Machine-learning estimates, not calculations

[ML-r2SCAN+rVV10] P-3m1 BaMg2As2(0001) on R-3m Bi2Te3(0001): ideal work of separation (W_sep) = 0.5 J m⁻²
[ML-r2SCAN+rVV10] C2/m CoGe(001) on Fm-3m La(111): ideal work of separation (W_sep) = 3.6 J m⁻²
[ML-r2SCAN+rVV10] bcc Nb(100) deposited on cubic TmAu(111): ideal work of separation (W_sep) = 2.9 J m⁻²
[ML-r2SCAN+rVV10] P4/nmm ZrS(001) on I4/mcm CuAl2(110): ideal work of separation (W_sep) = 0.7 J m⁻²
[ML-r2SCAN+rVV10] α-Ti2Se(100) deposited on hexagonal NbSi2(10-10): ideal work of separation (W_sep) = 3.4 J m⁻²